Output of a DFT surrogate for known or invented materials (not first-principles results).

Compound & Symmetry & System & Functional & Remark & Result \\
\hline
Nb₃Sb₂Te₅ (211) & Pm3̄m & - & ML-r2SCAN+rVV10 & - & γ_surf 1.11 J m-2 \\
Si & Fd-3m & interstitial H & ML-r2SCAN with HSE06 band edges & further charges may be stable & (1+/0) thermodynamic transition level above the valence band edge 0.76 eV \\
NaHg₄SbTe₃ & P4̄3m & - & ML-r2SCAN meta-GGA & - & incompressibility 36.7 GPa \\
CuPdAsS2 & P-4 & - & ML-r2SCAN meta-GGA & - & modulus of rigidity (G) 31.8 GPa \\
C₁₂H₁₇N₃O₇ & P1̄ & - & ML-r2SCAN+rVV10 & - & m_e* 9.1 m_0 \\
Au₁₂Pt₅AlSi₆ & P3 & - & ML-r2SCAN meta-GGA & - & estimated band gap 0.00 eV \\
Al₃Ga₄Cu₁₅Sn₂ & C2/m & - & ML-r2SCAN meta-GGA & - & bare plasma frequency ω_pl 5.26 eV \\
HgZn₂Se₃ & Imm2 & - & ML-r2SCAN+rVV10 & - & E_form -0.62 eV per atom \\
Ba3SrMg4Si6Rh7 & Immm & - & ML-r2SCAN meta-GGA & - & bulk resistivity at room temperature 35.7 μΩ cm \\
CoZr₆Cl₁₅ & Im3̄m & - & ML-DD-RSH-CAM with spin-orbit coupling & - & estimated band gap 2.53 eV \\
I4/mcm TiSb2(101) on Fm-3m K2PtCl6(111) & - & - & ML-r2SCAN+rVV10 with HSE06 band edges & this method failed a lab check & Schottky barrier to the conduction band 0.52 eV \\
tetragonal ZnGa₂Se₄ (100)/cubic Nb (110) & - & - & ML-r2SCAN+rVV10 & this method failed a lab check & work of separation (WoS) 2.35 J m-2 \\
Pt & Fm-3m & dilute Ti solute & ML-r2SCAN meta-GGA & - & enthalpy of solution from the pure element -4.15 eV \\
BaAgP3O9 & P212121 & B on O's site & ML-r2SCAN with HSE06 band edges & further charges may be stable & (0/1-) thermodynamic transition level above the valence band edge 2.28 eV \\
VTe₂/1L arsenene contact & - & - & ML-r2SCAN+rVV10 with HSE06 band edges & this method failed a lab check & Schottky barrier to the conduction band 1.19 eV \\
Mo₉Si & P6₃/mmc & - & ML-r2SCAN meta-GGA & - & bulk resistivity at room temperature 45.0 μΩ cm \\
Y₂Ti₂O₅S₂ & Pmn2₁ & - & ML-HSE06 hybrid DFT & - & ε_inf 5.53 \\
Ba₂In₂O₅ & C2/c & - & ML-HSE06 hybrid DFT & - & ε_inf 3.96 \\
InAs₁₋ₓPₓ (x = 0.6875)/InₓAl₁₋ₓSb (x = 0.375) interface, coherently strained to (001)-oriented In₀.₂₅Al₀.₇₅Sb & - & - & ML-HSE06 + spin-orbit coupling & this method failed a lab check & conduction band offset of In₀.₃₇₅Al₀.₆₂₅Sb with respect to InAs₀.₃₁₂₅P₀.₆₈₇₅ 1.19 eV \\
RhTe₂/1L WSe₂ contact & - & - & ML-r2SCAN+rVV10 with HSE06 band edges & this method failed a lab check & Schottky barrier to the conduction band 1.26 eV \\
La₂CoNiGe₄ & Amm2 & - & ML-r2SCAN meta-GGA & - & modulus of rigidity (G) 55 GPa \\
cubic SrTiO₃ (110)/orthorhombic GdGaO₃ (001) heterojunction & - & - & ML-r2SCAN+rVV10 with HSE06 band edges & 4f levels left out & valence band offset of SrTiO₃ with respect to GdGaO₃ 0.04 eV \\
Zr₂CoAu & Amm2 & neutral point defect Va(Zr), μ_Zr at the Zr-rich limit & ML-r2SCAN meta-GGA & - & formation enthalpy 2.79 eV \\
amorphous SiO₂-P₂O₅-HfO₂-B₂O₃ (molar ratio 70.5:13.9:13.9:1.7) & - & - & ML-r2SCAN+rVV10 & a learned potential made the glass & energy of formation -2.87 eV per atom \\
GaN (101̄0) contacted by CoSi₂ & - & - & ML-r2SCAN with HSE06 band edges & this method failed a lab check & Schottky barrier to the conduction band 0.76 eV \\
amorphous As31Ge19Si21Se29 & - & - & an ML model of a learned potential & - & ρ_mass 4.11 g/cc \\
hexagonal AuSn (101̄1)/rhombohedral KPrO₂ (101̄4) & - & - & ML-r2SCAN+rVV10 with HSE06 band edges & this method failed a lab check; 4f levels left out & Schottky barrier to the conduction band 2.42 eV \\
Y₂MgPt₄ (010) & C2/m & - & ML-r2SCAN meta-GGA & - & γ_surf 1.33 J m-2 \\
amorphous ZnO-MgO-Ga₂O₃-In₂O₃ (molar ratio 68.1:23.8:4.3:3.8) & - & - & ML-r2SCAN meta-GGA & a learned potential made the glass & static dielectric constant 11.8 \\
Cr₇ReAsRh₆ & Fd3̄m & - & ML-r2SCAN meta-GGA & - & bare plasma frequency ω_pl 2.48 eV \\
LiGa3As2Se2 & P-4m2 & Ge on As's site & ML-HSE06 hybrid DFT & further charges may be stable & (0/1-) thermodynamic transition level above the valence band edge 0.35 eV \\
trigonal HfS₂ (0001)/tetragonal SrS₂ (100) & - & - & ML-r2SCAN+rVV10 & this method failed a lab check & work of separation (WoS) 0.36 J m-2 \\